crystal, symmetry, system, method, remark, result
TlLiRb2Ge2Se6, "P1, No. 1", -, ML-r2SCAN+rVV10, without LO-TO splitting, top optical phonon 360 cm⁻¹
Rb2SeHI, "R3m, No. 160", -, ML-r2SCAN+rVV10, -, estimated band gap 3.61 eV
K2Zn(SeO4)2·2H2O, "P-1, No. 2", "neutral K vacancy, K-rich limit", ML-r2SCAN meta-GGA, -, defect formation energy 5.91 eV
V3Mg2KO10, "P-1, No. 2", -, ML-r2SCAN meta-GGA, -, bulk modulus 59 GPa
(110) BaGeSnS4 surface, "P2_1/m, No. 11", from the bulk band edges, ML-r2SCAN+rVV10, -, ionization potential 5.48 eV
Ir2SnBaO6, "C2/m, No. 12", -, ML-r2SCAN meta-GGA, -, static permittivity 10.8
Mg2Ge2AsP3, C2, As vacancy, ML-DD-RSH-CAM, further charges may be stable, transition level above valence band (+1/0) 0.65 eV
(010) C6H4Br2O surface, "P2_1/c, No. 14", -, ML-r2SCAN+rVV10, -, ionization potential 5.70 eV
(010) V2AlLi2F9 surface, "Imma, No. 74", from the bulk band edges, ML-HSE06 hybrid DFT, -, ionization potential 4.88 eV
β-In0.5Ga1.5O3/β-In0.25Ga1.75O3 on β-Ga2O3(−201), -, -, an ML model of a dielectric-dependent hybrid+SOC, this method failed a lab check, electron barrier from the first layer into the second 0.12 eV
rhombohedral Bi2Se3 (0001)/trigonal Tm2O2S (01-11) heterostructure, -, -, ML-r2SCAN+rVV10 with HSE06 band edges, 4f levels left out, valence offset (film less substrate) 0.09 eV
Rh(111) on YPO4(100) (zircon structure), -, -, ML-r2SCAN+rVV10 with HSE06 band edges, -, electron barrier 4.04 eV
SnBaSi3O9, "P-1, No. 2", "neutral O vacancy, O-rich limit", ML-r2SCAN meta-GGA, -, defect formation energy 5.04 eV
La2O2Se, I4/mmm, O vacancy, ML-DD-RSH-CAM, further charges may be stable, transition level above valence band (+1/0) 3.08 eV
AgNbO3/PbZr0.75Sn0.25O3 on NaSbO3(001), -, -, an ML model of a dielectric-dependent hybrid+SOC, this method failed a lab check, electron barrier from the first layer into the second 0.86 eV
L21 GaNi2Sc, -, -, ML-r2SCAN meta-GGA, -, resistivity at 300 K 20.4 μΩ cm
Fe9Zn20Nd8Ge3, "Ima2, No. 46", -, ML-r2SCAN meta-GGA, -, shear modulus 41.2 GPa
(001) copper metagermanate surface, "Pnma, No. 62", -, ML-r2SCAN meta-GGA, -, adsorption energy of H by r2SCAN -0.26 eV
amorphous indium tin zinc silicon oxide (In0.51Sn0.19Zn0.17Si0.13O1.575), -, -, ML-r2SCAN meta-GGA, a learned potential made the glass, static dielectric constant 13.9
NaAgGeS3, Cc, "(101) surface, from the bulk band edges", ML-HSE06 hybrid DFT, -, ionization potential 6.08 eV
crystalline ZrNbN2 on amorphous HfO2, -, -, ML-r2SCAN meta-GGA, a learned potential made the glass; this method failed a lab check, effective work function 3.49 eV
SrSnxTi1−xO3 (x = 0.75)/NaNbO3 (substrate: PbZr0.5Sn0.5O3(001)), -, -, an ML model of a dielectric-dependent hybrid+SOC, this method failed a lab check, electron barrier from the first layer into the second -1.43 eV
NiGeP2O8, "R3, No. 146", -, ML-r2SCAN+U, -, estimated band gap 4.27 eV
Sc2TeO6, P-62m, -, ML-HSE06 hybrid DFT, -, electronic permittivity 4.03